## Cu (111)/ThO₂ (110) interface
ML-r²SCAN+rVV10 with HSE06 band edges results
barrier height Φ_Bn: 3.35 eV